Estimates, from a fitted model

Table. ML-estimated elastic constant C11 [GPa].
Hf<sub>3</sub>Er: 139
Fm-3m Ni0.21Au0.79: 200
SrGe2Te3: 77
Al<sub>0.776</sub>Ga<sub>0.024</sub>Co<sub>6.32</sub>W<sub>0.88</sub>: 279
Fm-3m Co<sub>0.92</sub>Fe<sub>0.08</sub>: 236
FeNbMo: 342
Zn<sub>0.72</sub>Fe<sub>0.28</sub>: 146
HfC<sub>0.819</sub>Sb<sub>0.091</sub>: 407
TeO: 57
I4/mmm YbB<sub>2</sub>Rh<sub>2</sub>C: 298
Tm<sub>2</sub>Ce<sub>2</sub>LaRbO<sub>8</sub>: 207
I-43d Ti<sub>3</sub>As<sub>4</sub>: 201
Zn<sub>0.703</sub>Co<sub>0.037</sub>Fe<sub>0.18</sub>Cu<sub>0.08</sub>Al<sub>1.99</sub>O<sub>4</sub>: 296
CdNaF<sub>3</sub>: 116
FeSI: 55
Zn2In: 90